Approximate values from a learned model for possibly hypothetical materials (not first-principles results):

Within ML-r2SCAN, PdY$_{3}$Al$_{2}$ [P4/mmm] is found to have a reflectivity for light of wavelength 650 nm of 58.5 %.
Within ML-HSE06, PbBi$_{2}$O$_{4}$ [Ama2] is found to have a refractive index of 2.38.
Within ML-r2SCAN, YAg2ScO4 [P-3m1] is found to have a vibrational Helmholtz energy A$_{vib}$ at 1000 K of -293 meV atom⁻¹.
Within ML-r2SCAN with HSE06 band edges, the H interstitial (H$_{i}$) in Cu$_{3}$VS$_{4}$ [P-43m] (remark: further charges may be stable) is found to have a donor ionization energy (+/0) of 1.36 eV.
Ac$_{3}$Gd$_{2}$Re$_{5}$O$_{20}$F$_{10}$ [P2$_{1}$/m] was studied in ML-r2SCAN + SOC, where its spin splitting Δ$_{CB}$ equals 0.0 meV.
YTa$_{4}$Al$_{2}$B$_{4}$C$_{2}$ [P4/mmm] was studied in ML-r2SCAN, where its width of the hyperbolic region equals 0.000 eV.
CdMoSn$_{4}$O$_{8}$ [F-43m] was studied in ML-r2SCANh, where its FM stabilisation energy against the most favourable competing order equals -3 meV per magnetic atom.
Within ML-r2SCAN+rVV10, C14H12BrClN2O4 [P21] is found to have a predicted a$_{V}$ (lowest direct gap) of 0.99 eV.
Within ML-r2SCAN+U, Cd$_{4}$MnFe$_{3}$Si$_{10}$O$_{30}$ [P1] is found to have a valence-band separation E$_{v1}$ − E$_{v2}$ within the VBM spin channel of 0.469 eV.
CaZrPd$_{2}$ [P4/mmm] was studied in ML-r2SCAN, where its largest principal plasma frequency equals 5.03 eV.
Within ML-r2SCAN, LiLa2Rh4Al3 [P-4m2] is found to have a cohesive energy with SOC of 4.97 eV atom⁻¹.
La3Ni2In4 [C2/m] was studied in ML-r2SCAN, where its minimum unscreened ħω_p over polarizations equals 1.86 eV.
RbTlSeS$_{3}$ [P-3m1] was studied in ML-r2SCAN, where its r2SCAN band gap without spin-orbit coupling equals 1.19 eV.
Ca$_{2}$NiCo$_{3}$Sb$_{4}$ [P-4m2] was studied in ML-r2SCAN, where its bulk resistivity × electron mean free path equals 18.4 ×10⁻¹⁶ Ω m².
Within ML-r2SCAN, Pt$_{5}$Ga$_{3}$ [P4/ncc] is found to have a plasmonic quality factor −ε$_{1}$/ε$_{2}$ at 633 nm of 0.14.
Within ML-r2SCAN, MgCu$_{2}$Pt$_{2}$ [I4/mmm] is found to have a modulus of elasticity of 147 GPa.